However they are worded, all statements below give machine-learned estimates of the named method's results, not calculations or measurements. Some random noise has been added.

Here the interfacial work of separation (both surfaces relaxed, impurity retained by the one that binds it more strongly) for the Au(111)/FeSi-type CoSi(110) interface with H at a dose of 8.6e14 cm^-2 (remark: this method has passed no lab check, and failed one on pairs that react) is given by ML-estimated r2SCAN+rVV10 as about 1.6 J/m2.
Entry for a film of Ag(001) on HfGeO4(001) (scheelite structure) with 0.38 ML of Mg at the interface (remark: this method failed a lab check: a work of adhesion's change between two substrates): ML-estimated r2SCAN+rVV10 relaxed work of separation = 1.2 J/m².
Using ML-estimated r2SCAN, we find that the relaxed work of adhesion for Nb(110) on rock salt-type MgO(001) with a sheet density of 1.1e15 S atoms per cm² trapped beneath the film (remark: not checked against measurements) is 0.41 J/m2.
For the Os(0001)/CrB-type VB(111) interface with F at a coverage of 1/4 ML (remark: this method has passed no lab check, and failed one on pairs that react), the relaxed film-substrate work of separation expected from ML-estimated r2SCAN+rVV10 is 2.7 J/m².
Within the ML-estimated r2SCAN+rVV10 approximation, the work of separation for NiAl(110)/N-ended Ta2N(-12-11) (ε-Fe2N structure) with 0.56 ML of B between film and substrate (remark: this method has passed no lab check, and failed one on pairs that react) takes the value 3.5 J/m2.
ML-estimated r2SCAN+rVV10 predicts the work of separation (relaxed, with the impurity staying on whichever surface gives the lower energy) for the In(101)-on-rock salt-type SrO(001) interface carrying Ti at a coverage of 3/4 ML (remark: this method failed a lab check: a work of adhesion's change between two substrates) to be 1.8 J/m².
At the ML-estimated r2SCAN level, the separation energy per unit area (after relaxation, impurity kept on the side that minimizes the energy) for Au(001)/IrO2(110) (rutile structure) with 7.5e14 atoms/cm² of H between film and substrate (remark: not checked against measurements) is 0.45 J/m2.
